amorphous Si91Co9 oxynitride with 25% N by ML-r2SCAN+rVV10 (remark: a learned potential made the glass) → volumetric mass density 2.64 g/cm^3
amorphous In36Zn32Ta27La5 oxide by ML-r2SCAN+rVV10 (remark: a learned potential made the glass) → volumetric mass density 7.06 g/cm^3
a-Hf<sub>28.3</sub>Zr<sub>6.5</sub>La<sub>3.4</sub>O<sub>35.8</sub>N<sub>25.9</sub> by ML-r2SCAN+rVV10 (remark: a learned potential made the glass) → volumetric mass density 8.85 g/cm^3
amorphous copper-germanium-nitrogen (58 at.% Cu, 13 at.% Ge and 29 at.% N) by ML-r2SCAN (remark: a learned potential made the glass) → volumetric mass density 6.12 g/cm^3